# Surrogate-model predictions for materials that may not exist

[ML-r2SCAN and r2SCAN+rVV10] Na6TaNbTe8 [P-4m2, tetragonal]: ion-clamped dielectric constant = 4.92